# A fitted model's guesses for known or invented materials (not first-principles results)

ML-r²SCAN+rVV10 run on palladium silicide (0001)/nickel monoaluminide (110) interface (remark: this method failed a lab check) finished: interfacial work of separation = 2.87 J/m2